Estimates for ideal, clean interfaces

1. tetragonal Ba2SnO4(001)/MoSi2-type OsAl2(101) interface: surrogate r2SCAN+rVV10 W_sep 1.74 J/m^2
2. orthorhombic ZnSiN2(010)/orthorhombic MgTi2O5(110) interface: surrogate r2SCAN+rVV10 W_sep 2.08 J/m^2